According to ML-r²SCAN+rVV10, amorphous Al57W27B16 oxide (remark: a learned potential made the glass) has a modulus of elasticity in tension of 76 GPa. At the ML-HSE06 level, nickel tellurite (R-3) shows a predicted bandgap energy of 3.94 eV. At the ML-r²SCAN+rVV10 level, NaCaSnBrCl$_4$ (P2$_1$/c) shows an enthalpy of formation of -1.95 eV per atom. According to ML-r²SCAN, Sr7CaSi4O16 (P21) has an isotropic average of the lattice thermal conductivity tensor at 300 K without isotopic disorder (phonon Boltzmann equation, r2SCAN meta-GGA) of 0.96 W m-1 K-1. According to ML-HSE06, Rb$_3$BaCrAuO$_5$(2 0 1) (Cm) (from the bulk band edges) has an E$_{vac}$ − E$_{VBM}$ of 3.71 eV. According to an ML model of a dielectric-dependent hybrid+SOC, SrZr0.25Ti0.75O3/Ba0.5Pb0.5TiO3 on SrTiO3(001) (remark: this method failed a lab check) has a valence band offset E$_v$(SrZr$_{0.25}$Ti$_{0.75}$O$_3$) − E$_v$(Ba$_{0.5}$Pb$_{0.5}$TiO$_3$) of -1.10 eV. According to ML-r²SCAN, Sc2TiSe (R-3m) has a predicted bandgap energy of 0.00 eV. According to ML-r²SCAN+rVV10, Rb$_2$In$_7$Bi(0 0 1) (P4mm) has a vacuum work function of 2.33 eV. At the ML-r²SCAN+rVV10 level, RbLuSe$_2$ (P2$_1$/c) shows a predicted bandgap energy of 2.49 eV. At the ML-r²SCAN+U level, Bi$_2$ZnNiO$_6$ (P2$_1$/c) shows a predicted bandgap energy of 0.31 eV. According to ML-r²SCAN+U, Co$_2$As$_2$O$_5$ (P-1) has a modulus of rigidity of 25.1 GPa. At the ML-r²SCAN+rVV10 level, glassy silicon aluminum yttrium oxynitride (Al/(Si+Al+Y) = 0.34, Y/(Si+Al+Y) = 0.14, N/(N+O) = 0.3) (remark: a learned potential made the glass) shows a density (d) of 3.24 g/cc.